# A fitted model's guesses

melt-quenched amorphous Hf0.81Ti0.1Ta0.09O2.045 / ML-r²SCAN with HSE06's shift (remark: a learned potential made the glass; this method failed a lab check) / estimated Tauc optical gap 4.5 eV
melt-quenched amorphous Zr0.53Hf0.47OxNy (N/(N+O) = 0.5) / ML-r²SCAN with HSE06's shift (remark: a learned potential made the glass; this method failed a lab check) / estimated Tauc optical gap 3.1 eV
melt-quenched amorphous Ge25S34Te41 / ML-r²SCAN with HSE06's shift (remark: a learned potential made the glass; this method failed a lab check) / estimated Tauc optical gap 0.9 eV
melt-quenched amorphous WO3/In2O3-doped SnO2 (10.9 mol% WO3 and 9.3 mol% In2O3) / ML-r²SCAN with HSE06's shift (remark: a learned potential made the glass; this method failed a lab check) / estimated Tauc optical gap 2.8 eV
melt-quenched amorphous Al0.57Si0.43OxNy (N/(N+O) = 0.43) / ML-r²SCAN with HSE06's shift (remark: a learned potential made the glass; this method failed a lab check) / estimated Tauc optical gap 5.0 eV
amorphous Hf60Ta25Co15 oxide / ML-r²SCAN with HSE06's shift (remark: a learned potential made the glass; this method failed a lab check) / estimated Tauc optical gap 4.7 eV
amorphous Pt79Nb21 oxide / ML-r²SCAN with HSE06's shift (remark: a learned potential made the glass; this method failed a lab check) / estimated Tauc optical gap 3.6 eV
melt-quenched amorphous As24Ge28Sb5Te43 / ML-r²SCAN with HSE06's shift (remark: a learned potential made the glass; this method failed a lab check) / estimated Tauc optical gap 0.5 eV
melt-quenched amorphous HfO2-ZrO2-Al2O3-Ta2O5 (25.5 mol% ZrO2, 12.1 mol% Al2O3 and 9.1 mol% Ta2O5, balance HfO2) / ML-r²SCAN with HSE06's shift (remark: a learned potential made the glass; this method failed a lab check) / estimated Tauc optical gap 5.0 eV
melt-quenched amorphous Ge38Si26Te36 / ML-r²SCAN with HSE06's shift (remark: a learned potential made the glass; this method failed a lab check) / estimated Tauc optical gap 0.6 eV
amorphous Sb44Si13Bi13Te30 / ML-r²SCAN with HSE06's shift (remark: a learned potential made the glass; this method failed a lab check) / estimated Tauc optical gap 0.4 eV
melt-quenched amorphous Ge37Sc43Se12Si8 / ML-r²SCAN with HSE06's shift (remark: a learned potential made the glass; this method failed a lab check) / estimated Tauc optical gap 2.1 eV